At the ML-DFT (r2SCAN) level, Y6Ru2Al (Immm) shows a ρ × λ (worst axis) of 43 ×10⁻¹⁶ Ω m².
At the ML-DFT (r2SCAN) level, Fe₂Pd₈Te (C2/m) shows a ρ × λ (worst axis) of 23 ×10⁻¹⁶ Ω m².